Surrogate-model predictions

At the ML-HSE06 level, Cd on Ga's site next to W on Ga's site in wurtzite GaN (remark: shallow levels aren't counted) shows a ε(+1/0) − E_V of 2.36 eV.

At the surrogate HSE06 level, Y on Ca's site next to interstitial Ni in fluorite CaF2 shows a binding energy with pair and constituents neutral of 1.09 eV.

At the ML-predicted r2SCAN level, the +1 state of Cr atom at an interstitial site in BN in F-43m (zinc-blende) shows an energy barrier for diffusion (excluding formation) of 1.77 eV.

At the surrogate HSE06 level, the 1NN complex of Nb occupying one Zr site with Ta on the Zr sublattice in monoclinic ZrO2 in P21/c (remark: shallow levels aren't counted) shows a ε(+2/+1) − E_V of 3.63 eV.

According to ML-predicted r2SCAN, H on interstitial sites in NiSi (orthorhombic) has a hopping barrier for long-range diffusion of 0.53 eV.

At the surrogate HSE06 level, a nearest-neighbor pair of an O_i interstitial and substitutional In on the Si sublattice in zinc-blende SiGe in F-43m (an ordered alloy) shows a charge-neutral pair binding energy of -0.06 eV.

According to ML-estimated HSE06, the F_O-V_O pair [+3] in anatase TiO2 has a diffusion barrier of 1.3 eV.

According to estimated HSE06, zinc at an aluminum site beside arsenic in place of one nitrogen atom in wurtzite AlN has a binding energy with pair and constituents neutral of 1.63 eV.